TiAl₃(112) on Sr₃P₂O₈(0001) by ML-r2SCAN+rVV10 with HSE06 band edges (remark: this method failed a lab check) → Schottky barrier to the conduction band 3.16 eV
PdCoO₂(0001) on 4H SiC(0001)A, coincidence cell 2 by ML-r2SCAN+rVV10 with HSE06 band edges (remark: this method failed a lab check) → Schottky barrier to the conduction band 1.81 eV
ScB₁₂(110) on Sr₃P₄(010) by ML-r2SCAN+rVV10 with HSE06 band edges (remark: this method failed a lab check) → Schottky barrier to the conduction band 0.64 eV
Pm-3m FeCo(110) on Pn-3m Cu2O(110) by ML-r2SCAN+rVV10 with HSE06 band edges (remark: this method failed a lab check) → Schottky barrier to the conduction band 0.95 eV
Pd₃Te₂(010) on RbLaO₂(0001) by ML-r2SCAN+rVV10 with HSE06 band edges (remark: this method failed a lab check) → Schottky barrier to the conduction band 4.12 eV
Rh₂P(111) on AgInS₂(110) by ML-r2SCAN+rVV10 with HSE06 band edges (remark: this method failed a lab check) → Schottky barrier to the conduction band 0.27 eV
RuAl(110) on cubic GeTe(100) by ML-r2SCAN+rVV10 with HSE06 band edges (remark: this method failed a lab check) → Schottky barrier to the conduction band 0.34 eV
P63/mmc Co(0001) on R-3 CaPtF6(01-12) by ML-r2SCAN+rVV10 with HSE06 band edges (remark: this method failed a lab check) → Schottky barrier to the conduction band 1.22 eV
ScS(100) on PbBr₂(001) by ML-r2SCAN+rVV10 with HSE06 band edges (remark: this method failed a lab check) → Schottky barrier to the conduction band 0.04 eV
RuAl(100) on Ba₂ZnO₃(001) by ML-r2SCAN+rVV10 with HSE06 band edges (remark: this method failed a lab check) → Schottky barrier to the conduction band 1.59 eV
Mo₃B₂(201) on Ag₃PSe₄(010) by ML-r2SCAN+rVV10 with HSE06 band edges (remark: this method failed a lab check) → Schottky barrier to the conduction band 0.72 eV
MgAg(100) on Si₂N₂O(010) by ML-r2SCAN+rVV10 with HSE06 band edges (remark: this method failed a lab check) → Schottky barrier to the conduction band 3.31 eV
NbP(103) on YPO₄(110) by ML-r2SCAN+rVV10 with HSE06 band edges (remark: this method failed a lab check) → Schottky barrier to the conduction band 3.55 eV
NbP(001) on KMgF₃(100) by ML-r2SCAN+rVV10 with HSE06 band edges (remark: this method failed a lab check) → Schottky barrier to the conduction band 2.84 eV
I41md NbAs(103) on Pnnm In4Se3(010) by ML-r2SCAN+rVV10 with HSE06 band edges (remark: this method failed a lab check) → Schottky barrier to the conduction band 0.29 eV
AlTi₄N₃(0001) on Rb₂TeCl₆(111) by ML-r2SCAN+rVV10 with HSE06 band edges (remark: this method failed a lab check) → Schottky barrier to the conduction band 0.59 eV
PrPt₂(100) on NaLuS₂(101̄4) by ML-r2SCAN+rVV10 with HSE06 band edges (remark: this method failed a lab check; 4f levels left out) → Schottky barrier to the conduction band 0.80 eV
HoS(100) on GaSe(0001) (P6₃/mmc) by ML-r2SCAN+rVV10 with HSE06 band edges (remark: this method failed a lab check; 4f levels left out) → Schottky barrier to the conduction band 0.31 eV
TiN(100) on cubic CdS(110) by ML-r2SCAN+rVV10 with HSE06 band edges (remark: this method failed a lab check) → Schottky barrier to the conduction band 0.08 eV
CoGe(001) on InAlSb₂(112) (P4̄m2) [zincblende (110)] by ML-r2SCAN+rVV10 with HSE06 band edges (remark: this method failed a lab check) → Schottky barrier to the conduction band 0.67 eV
HfSi(001) on Ca₄As₂O(001) by ML-r2SCAN+rVV10 with HSE06 band edges (remark: this method failed a lab check) → Schottky barrier to the conduction band 0.65 eV
hexagonal C(0001) on InGaAs₂(100) [zincblende (110)], coincidence cell 3 by ML-r2SCAN+rVV10 with HSE06 band edges (remark: this method failed a lab check) → Schottky barrier to the conduction band 0.14 eV
LiZn(110) on cubic ZnS(100) by ML-r2SCAN+rVV10 with HSE06 band edges (remark: this method failed a lab check) → Schottky barrier to the conduction band 1.38 eV
Ir(100) on NaScO₂(0001) by ML-r2SCAN+rVV10 with HSE06 band edges (remark: this method failed a lab check) → Schottky barrier to the conduction band 4.71 eV
Cmmm Ta5B6(010) on I-42d CuInTe2(110), fit 3 by ML-r2SCAN+rVV10 with HSE06 band edges (remark: this method failed a lab check) → Schottky barrier to the conduction band 0.14 eV
Al(111) on ZnAl₂O₄(111) by ML-r2SCAN+rVV10 with HSE06 band edges (remark: this method failed a lab check) → Schottky barrier to the conduction band 1.75 eV
WN(0001) on CuPN₂(100) by ML-r2SCAN+rVV10 with HSE06 band edges (remark: this method failed a lab check) → Schottky barrier to the conduction band 2.12 eV
V(100) on ScAlO₃(100) by ML-r2SCAN+rVV10 with HSE06 band edges (remark: this method failed a lab check) → Schottky barrier to the conduction band 1.82 eV
R-3m HgIn(11-20) on P63/mmc WS2(0001) by ML-r2SCAN+rVV10 with HSE06 band edges (remark: this method failed a lab check) → Schottky barrier to the conduction band 0.41 eV
In(101) on Y₂SiO₅(101̄) by ML-r2SCAN+rVV10 with HSE06 band edges (remark: this method failed a lab check) → Schottky barrier to the conduction band 2.17 eV
YGa₂(0001) on CaPdF₆(011̄2) by ML-r2SCAN+rVV10 with HSE06 band edges (remark: this method failed a lab check) → Schottky barrier to the conduction band 0.94 eV
MoC(101̄0) on RhF₃(101̄4) by ML-r2SCAN+rVV10 with HSE06 band edges (remark: this method failed a lab check) → Schottky barrier to the conduction band 1.63 eV